Crystal, Symmetry, Theory, Predicted VBM–CBM gap [eV]
TlAgPuS3, Cmcm, ML-HSE, 1.05
PuO3, Pm-3m, ML-HSE, 1.23